Calculated results with some random noise added

According to approximate HSE06, a carbon–hydrogen defect pair (C_O–H_i) in hafnium(IV) oxide (space group Pca21) has a transition level above valence band (-1/-3) of 4.91 eV.
According to approximate HSE06, interstitial F in 4H-SiC (space group P63mc) has a transition level above valence band (+1/-1) of 0.67 eV.